AlGa2Sb3 [I-4m2, No. 119] by ML-r²SCAN+rVV10 and r²SCAN -> longitudinal piezoelectric d constant maximised over direction 2 pC/N